Estimates for ideal, clean interfaces

crystal	theory	remark	W_sep [J m-2]
NdSb (100)/NdSF (001) interface	ML-predicted r2SCAN+rVV10	this method failed a lab check: work of separation	0.6
CuInTe2 (110)/Mg3Nb6O11 (11-20) interface	ML-predicted r2SCAN+rVV10	-	1.4
Mg (10-11)/MgPd (110) interface	ML-predicted r2SCAN+rVV10	-	2
Cu2ZnSnSe4 (100)/LiF (100) interface	ML-predicted r2SCAN+rVV10	-	0.1
V6Si5 (010)/tetragonal MoO2 (001) interface	ML-predicted r2SCAN+rVV10	-	2.9
HoS (100)/ZrRu (111) interface	ML-predicted r2SCAN+rVV10	-	2.6
ZrTe2 (0001)/Ba2ZrO4 (110) interface	ML-predicted r2SCAN+rVV10	this method failed a lab check: work of separation	0.4
ZrTe (10-11)/Pd16S7 (110) interface	ML-predicted r2SCAN+rVV10	-	3.2
NbGa3 (101)/BaSnF6 (01-12) interface	ML-predicted r2SCAN+rVV10	this method failed a lab check: work of separation	0.6
interface between Rh (111) and CaZrO3 (001)	ML-predicted r2SCAN+rVV10	this method failed a lab check: a work of adhesion's change between two substrates	1.6
LiPd (10-11)/MgB9N (0001) interface	ML-predicted r2SCAN+rVV10	this method failed a lab check: work of separation	2.9
interface between Na (110) and Ni2Si (210)	ML-predicted r2SCAN+rVV10	this method has passed no lab check, and failed one on pairs that react	1.5
Fd-3m YPt2(110) on Pm-3n Nb3Sn(110)	ML-predicted r2SCAN+rVV10	-	5.3
RuSb2 (110)/SnS2 (0001) interface	ML-predicted r2SCAN+rVV10	-	0.3
I4/mmm TaNi2(001) on I41/amd CaCrO4(110)	ML-predicted r2SCAN+rVV10	this method failed a lab check: work of separation	1.5
PrH2 (110)/TaAs2 (10-1) interface	ML-predicted r2SCAN+rVV10	-	1.5